Rough figures, taken from calculations and perturbed at random

| compound | symmetry | case | method | remark | result |
|---|---|---|---|---|---|
| rock-salt MgO | - | Al_Mg-Ti_Mg pair | approximate HSE06 | - | location of ε(+2/+1) above the valence band edge 4.92 eV |
| wurtzite GaN | P63mc | C at a N site | approximate HSE06 | - | thermodynamic +1/0 level above the valence band 0.3 eV |
| o-HfO2 | Pca21 | Sc_Hf-Sc_Hf complex | approximate HSE06 | - | E(0/-2) − E_VBM 1.92 eV |
| bixbyite Y2O3 | - | vacancy of O next to a vacancy of Y | approximate HSE06 | the host may rearrange around v_O–v_Y(+3); the host may rearrange around v_O–v_Y(+2) | +3/+2 level, VBM-referenced 0.66 eV |
| α-Al2O3 | - | F_O-La_Al pair | approximate HSE06 | - | location of ε(+1/-1) above the valence band edge 6.67 eV |
| zinc-blende GaAs | F-43m | nearest-neighbor pair of S substituting for As and a B_Ga substitution | approximate HSE06 | - | transition level for +1/0 relative to the VBM 0.53 eV |
| bixbyite In2O3 | Ia-3 | tin atom occupying an indium site next to interstitial oxygen | approximate HSE06 | - | location of ε(+1/-1) above the valence band edge 2.31 eV |
| α-quartz SiO2 | - | extra, interstitial K atom | approximate HSE06 | the host may rearrange around K_i(-1) | thermodynamic charge transition level (+1/-1) from the valence band 6.61 eV |
| HfZrO4 | Pc | lanthanum at a zirconium site paired with a strontium atom occupying a hafnium site, an ordered alloy | approximate HSE06 | the host may rearrange around La_Zr–Sr_Hf(+1) | transition level for +1/0 relative to the VBM 0.87 eV |
| fluorite CaF2 | - | F vacancy beside Na substituting for Ca | approximate HSE06 | - | transition level above valence band (0/-1) 8.04 eV |
| hafnon (HfSiO4) | - | P on Si's site next to a vacancy of Hf | approximate HSE06 | P_Si–v_Hf(-5) may not be converged; P_Si–v_Hf can rearrange into a lower defect | transition level above valence band (-3/-5) 7.09 eV |
| monoclinic ZrO2 | - | Nb occupying one Zr site as a nearest neighbour of Si on the Zr sublattice | approximate HSE06 | - | +1/0 ionization level above the VBM 4.03 eV |
| zinc-blende SiGe | F-43m | P in place of one Ge atom paired with a F_i interstitial, an ordered alloy | approximate HSE06 | P_Ge–F_i(+2) can rearrange into a lower defect; at or just beyond a band edge in HSE06 | energy of the +2/0 transition above the valence band top 0.26 eV |
| diamond cubic Si | - | one O atom in an interstitial position adjacent to a single Al atom replacing Si | approximate HSE06 | - | thermodynamic charge transition level (+1/-1) from the valence band 0.2 eV |
| 2H-AlN | - | extra, interstitial N atom | approximate HSE06 | - | position of the 0/-1 level above the VBM 2.41 eV |
| hexagonal La2O3 | - | first-neighbour pair formed by a single Al atom replacing La and Si at a site normally held by La | approximate HSE06 | - | ε(+1/-1) above the valence band maximum 4.16 eV |